Neural-network predictions (not first-principles results):

[ML-r2SCAN] GaZnON (space group No. 33): ε_∞ (r2SCAN) = 4.81
[ML-r2SCAN+rVV10 with HSE06 band edges] barium disulfide (BaS₂) (space group No. 15), H_S (remark: further charges may be stable): (+1/0) level relative to the valence band maximum = 1.26 eV
[ML-r2SCAN+D3] amorphous Ge30Se58S12 (remark: a learned potential made the glass): predicted band gap excluding tail states = 1.80 eV
[ML-r2SCAN] In₆Zr₅Mg (space group No. 12): elastic shear modulus = 52 GPa
[ML-r2SCAN] Zn₆Hf₃BN₉ (space group No. 6), neutral V_N, at the N-rich extreme: formation energy E_f = 2.22 eV
[ML-HSE06] Mg₂Si₃O₈(010) slab (space group No. 12), from the bulk band edges: ionization potential = 8.01 eV
[ML-r2SCAN+U+rVV10] strontium molybdate (SrMoO₄) (space group No. 88): elastic shear modulus = 38.5 GPa
[ML-r2SCAN+U] LAMOX (La₂Mo₂O₉) (space group No. 14): electronic part of the relative permittivity (ε_el) = 4.48
[ML-r2SCAN+rVV10 with HSE06 band edges] tetragonal InGaAs₂ (100) [zincblende (110)]/cubic barium stannate (110) heterointerface: VBO (film − the substrate) = 3.09 eV
[ML-r2SCAN] BiV₄O₂S (space group No. 187): bulk modulus B_0 = 106 GPa
[ML-r2SCAN+rVV10 with HSE06 band edges] 1L bismuth oxyiodide/rhenium (101̄0) interface (remark: this method failed a lab check): φ_Bn = -0.52 eV
[ML-r2SCAN] calcium arsenate (Ca₃(AsO₄)₂) (space group No. 14): ε(0) = 10.1
[ML-r2SCAN] MgSrO₂ (space group No. 62): electron band mass = 0.43 m_e
[an ML model of the study of a defect (r2SCAN, against HSE06's band edges)] C₂₄H₃₄N₄O₆ (space group No. 2), Naᵢ (remark: further charges may be stable): defect formation energy at mid-gap under the most favorable growth conditions = 1.00 eV
[ML-r2SCAN+rVV10] GdNa₃Br₆ (space group No. 14), neutral V_Br, at the Br-rich extreme: formation energy E_f = 3.64 eV
[ML-r2SCAN+rVV10] RuCu₄Te₄(111) slab (space group No. 215): E_surf = 0.62 J m⁻²
[ML-r2SCAN] Au₃Pt₆CoBa₂₄C₂ (space group No. 164): elastic shear modulus = 7.3 GPa
[ML-r2SCAN] Hf₃Ru/amorphous alumina interface (remark: a learned potential made the glass; this method failed a lab check): eWF = 3.68 eV
[ML-r2SCAN] Ti₅Sc₃B₈ (space group No. 187): elastic shear modulus = 130 GPa
[ML-PBEsol] IrTiO₄(111) slab (space group No. 13): E_surf = 1.37 J m⁻²
[ML-r2SCAN] Ir₂La₂BaH₁₂Te (space group No. 12): elastic shear modulus = 28.4 GPa
[ML-r2SCAN] strontium metaniobate (SrNb₂O₆) (space group No. 60), (111) face, from the bulk band edges: ionization potential = 7.40 eV
[ML-r2SCAN+rVV10] NaCl-type thulium antimonide(111) slab: vacuum work function = 2.42 eV
[ML-r2SCAN+rVV10] ruthenium (0001) deposited on cobalt disilicide (110) (remark: this method failed a lab check): reversible work per unit area to separate the interface into two free surfaces = 4.76 J m⁻²